Estimates, from a fitted model

For each compound: ML-estimated band gap [eV]; ML-estimated polycrystalline bulk modulus [gigapascals]; ML-estimated elastic modulus E [GPa]
CdBi2Se4 is 0.63 45.5 46.1
Gd3BC2Br2 is 1.12 64 85
Be0.2Zn0.8O is 3.88 153 147
Ge2SiO3F2 is 4.66 18.5 37.6
FeKO8Pb3 is 1.60 74 81
Sr3Ru2S5F4 is 1.19 61 77
CuCS0.9O0.1NI0.04 (space group R3m) is 3.77 36.1 36.8
BaMgTeF is 2.39 42.4 58